ordered Fe3Ga0.2Al0.8 (Cmcm), (131)-oriented surface
functional: an ML model of the study of adsorption in HSE06 (starting from r2SCAN's structures)
adsorption energy E_ads of CO calculated with the HSE06 hybrid functional: -1.9 eV